S₈Se₈Sn₇Zr (No. 216)
functional: ML-r2SCAN+rVV10
D_calc: 5.0 g/cm³